Neural-network predictions (not first-principles results):

ScInGa (space group P-6m2) / ML-r²SCAN / energy of the lowest-lying plasmon: 13.5 eV
Hf18C12Te5 (space group P-62m) / ML-r²SCAN / energy of the lowest-lying plasmon: 19.9 eV
Y2HfP3 (space group I4/mmm) / ML-r2SCAN+rVV10 / energy of the lowest-lying plasmon: 17.2 eV
Zr<sub>4</sub>AgIn (space group No. 65) / ML-r²SCAN / energy of the lowest-lying plasmon: 14.1 eV
Y3MgAgAu2Zn2 (space group Amm2) / ML-r²SCAN / energy of the lowest-lying plasmon: 12.1 eV
YCoZn<sub>2</sub> (space group No. 62) / ML-r²SCAN / energy of the lowest-lying plasmon: 13.8 eV
Zr<sub>2</sub>Co<sub>2</sub>Ni (space group No. 71) / ML-r²SCAN / energy of the lowest-lying plasmon: 14.6 eV
Zr2RhGe2 (space group Pbca) / ML-r²SCAN / energy of the lowest-lying plasmon: 18.4 eV
SrTi<sub>3</sub>Al<sub>3</sub>B<sub>2</sub> (space group No. 38) / ML-r²SCAN / energy of the lowest-lying plasmon: 15.4 eV
Hf<sub>3</sub>Zr<sub>3</sub>Ti<sub>31</sub>Cr<sub>2</sub>N<sub>24</sub> (space group No. 217) / ML-r²SCAN / energy of the lowest-lying plasmon: 14.6 eV
Ba<sub>2</sub>Ca<sub>3</sub>Si<sub>7</sub> (space group No. 189) / ML-r²SCAN / energy of the lowest-lying plasmon: 12.5 eV
Eu<sub>2</sub>Te<sub>3</sub>Rh<sub>3</sub>S<sub>5</sub> (space group No. 44) / ML-r²SCAN / energy of the lowest-lying plasmon: 18.5 eV
MgMo<sub>2</sub>Ir<sub>3</sub> (space group No. 123) / ML-r²SCAN / energy of the lowest-lying plasmon: 13.4 eV
Hf<sub>2</sub>Ti (space group No. 164) / ML-r²SCAN / energy of the lowest-lying plasmon: 15.1 eV
LaCePd<sub>4</sub>In<sub>2</sub> (space group No. 187) / ML-r²SCAN / energy of the lowest-lying plasmon: 11.5 eV
Ca<sub>5</sub>SnSb<sub>2</sub> (space group No. 55) / ML-r2SCAN+rVV10 / energy of the lowest-lying plasmon: 12.1 eV
LiPt<sub>2</sub>Ga<sub>4</sub> (space group No. 166) / ML-r²SCAN / energy of the lowest-lying plasmon: 14.9 eV
ThSn3 (space group Pm-3m) / ML-r²SCAN / energy of the lowest-lying plasmon: 14.2 eV
Nb6CrCo (space group I4/mmm) / ML-r²SCAN / energy of the lowest-lying plasmon: 12.6 eV
La<sub>3</sub>ZrSc<sub>2</sub>Ga<sub>12</sub> (space group No. 44) / ML-r²SCAN / energy of the lowest-lying plasmon: 13.8 eV
Sc<sub>12</sub>Ni<sub>12</sub>Sn<sub>16</sub>Hg<sub>15</sub> (space group No. 12) / ML-r²SCAN / energy of the lowest-lying plasmon: 12.7 eV
MgSn6Bi (space group C2/m) / ML-r²SCAN / energy of the lowest-lying plasmon: 13.1 eV
Zr2Th3Hf (space group P63/mmc) / ML-r²SCAN / energy of the lowest-lying plasmon: 14.3 eV
Ti<sub>2</sub>Ga<sub>17</sub> (space group No. 166) / ML-r²SCAN / energy of the lowest-lying plasmon: 14.4 eV